Predictions of a model fitted to DFT:

Ni3Cu4Zn2 (space group C2/m, No. 12)
functional: ML-r²SCAN
bare plasma frequency ωpl: 5.75 eV

Ca16Ga12PtAu3 (space group Pmm2, No. 25)
functional: ML-r²SCAN
bare plasma frequency ωpl: 2.44 eV

La2Cu5Si2Ni5 (space group Pnma, No. 62)
functional: ML-r²SCAN
bare plasma frequency ωpl: 2.77 eV

Ta3NbMo8 (space group Immm, No. 71)
functional: ML-r²SCAN
bare plasma frequency ωpl: 6.67 eV

Ta3Rh3Pd2 (space group Pmmm)
functional: ML-r²SCAN
bare plasma frequency ωpl: 4.30 eV

BaRh2SnP (space group P4/nmm, No. 129)
functional: ML-r²SCAN
bare plasma frequency ωpl: 3.77 eV

PdHfCu10 (space group Pmmm)
functional: ML-r²SCAN
bare plasma frequency ωpl: 4.96 eV

CaY7ZnCo3Pb2 (space group P4/mmm, No. 123)
functional: ML-r²SCAN
bare plasma frequency ωpl: 2.71 eV

GeHf13 (space group Fm-3c, No. 226)
functional: ML-r²SCAN
bare plasma frequency ωpl: 2.17 eV

La12AlIn4Ga5 (space group C2/m, No. 12)
functional: ML-r²SCAN
bare plasma frequency ωpl: 1.59 eV

TaAlSb2Rh12 (space group Cmmm, No. 65)
functional: ML-r²SCAN
bare plasma frequency ωpl: 3.84 eV

TbNi12B6 (space group R-3m, No. 166)
functional: ML-r²SCAN
bare plasma frequency ωpl: 3.18 eV